Surrogate-model predictions

- Im-3m Cs(110) on Pnma ScAlO3(100): ML-predicted r2SCAN+rVV10 (remark: this method failed a lab check: work of separation) work per unit area to separate the interface into two free surfaces 0.73 J/m2
- film of PtTe(0001) on Sc5Ge3(0001): ML-predicted r2SCAN+rVV10 work per unit area to separate the interface into two free surfaces 1.83 J/m2